# Estimates from a network trained on simulations for real and hypothetical materials

Within ML-r²SCAN+rVV10, Au3 Ir1 Ni1 Sb2 Sr2(0 1 0) surface (C222, No. 21) is found to have a specific surface energy of 0.89 J m⁻².